- rhombohedral MgNiSSe (R3m): ML-r²SCAN+rVV10 (remark: without LO-TO splitting) highest Γ-point phonon frequency 334 cm^-1
- Ge2AlTm3S8 (P65): ML-r²SCAN (remark: without LO-TO splitting) highest Γ-point phonon frequency 441 cm^-1
- monoclinic CrInO6RhSc (P21/c): ML-r²SCAN+U (remark: without LO-TO splitting) highest Γ-point phonon frequency 700 cm^-1
- PdSiSb (Pbca): ML-r²SCAN (remark: without LO-TO splitting) highest Γ-point phonon frequency 391 cm^-1
- trigonal BiO6TaZr (P-31c): ML-r²SCAN (remark: without LO-TO splitting) highest Γ-point phonon frequency 730 cm^-1
- tetragonal Ga2SiTe (I-42d): ML-r²SCAN (remark: without LO-TO splitting) highest Γ-point phonon frequency 413 cm^-1
- Al3InGaB3N8 (P21/m): ML-r²SCAN (remark: without LO-TO splitting) highest Γ-point phonon frequency 1340 cm^-1
- triclinic Be3Mg2Ni4O9 (P-1): ML-r²SCAN+U+rVV10 (remark: without LO-TO splitting) highest Γ-point phonon frequency 834 cm^-1
- NaLaS2 (R-3m): ML-r²SCAN (remark: without LO-TO splitting) highest Γ-point phonon frequency 257 cm^-1
- monoclinic As3Br18Gd2I4K9 (P21/c): ML-r²SCAN+rVV10 (remark: without LO-TO splitting) highest Γ-point phonon frequency 225 cm^-1
- tetragonal Ag2As2BiCuP6S18 (P41): ML-r²SCAN+rVV10 (remark: without LO-TO splitting) highest Γ-point phonon frequency 603 cm^-1
- Ni2TiO3(TeO3) (R3): ML-HSE06 (remark: without LO-TO splitting) highest Γ-point phonon frequency 777 cm^-1
- monoclinic AgAlO2 (C2/c): ML-r²SCAN+U (remark: without LO-TO splitting) highest Γ-point phonon frequency 754 cm^-1
- trigonal BaFe4O8Zn (P-31m): ML-r²SCANh (remark: without LO-TO splitting) highest Γ-point phonon frequency 795 cm^-1
- orthorhombic Fr2S3Zr (Cmcm): ML-r²SCAN+rVV10 (remark: without LO-TO splitting) highest Γ-point phonon frequency 398 cm^-1
- monoclinic ordered In0.5Ga1.5O3 (Cm): ML-r²SCANh (remark: without LO-TO splitting) highest Γ-point phonon frequency 778 cm^-1
- monoclinic CoNS (C2/m): ML-r²SCAN+U+rVV10 (remark: without LO-TO splitting) highest Γ-point phonon frequency 2586 cm^-1
- Al2SiGe10B5 (Pnc2): ML-r²SCAN (remark: without LO-TO splitting) highest Γ-point phonon frequency 704 cm^-1
- Ag2GaBO4 (I-4): ML-HSE06 (remark: without LO-TO splitting) highest Γ-point phonon frequency 939 cm^-1
- rhombohedral Ca8PoS7 (R-3m): ML-r²SCAN (remark: without LO-TO splitting) highest Γ-point phonon frequency 314 cm^-1
- Ga2Ge8Se7S4 (P-1): ML-r²SCAN+rVV10 (remark: without LO-TO splitting) highest Γ-point phonon frequency 342 cm^-1
- rhombohedral Ga2Mg3Se6 (R3): ML-r²SCAN (remark: without LO-TO splitting) highest Γ-point phonon frequency 325 cm^-1
- orthorhombic PSbSe (Pca21): ML-r²SCAN (remark: without LO-TO splitting) highest Γ-point phonon frequency 394 cm^-1
- BaSc2Ge3O10 (P21/m): ML-r²SCAN (remark: without LO-TO splitting) highest Γ-point phonon frequency 885 cm^-1